PbPt4Zn2Ge [P4/mmm] by ML-DFT (r2SCAN) -> bulk modulus 151 GPa
InAs5N7 [P-4] by ML-DFT (r2SCAN) -> bulk modulus 51.3 GPa